Task: estimate the ML-r2SCANh result for Sr3AlN3 in P21/c.
Answer: estimated SOC-corrected band gap 2.88 eV

Q: What does ML-hybrid DFT (HSE06) give for KO₆P₃ in P1?
A: The density ρ is 2.17 g/cm3.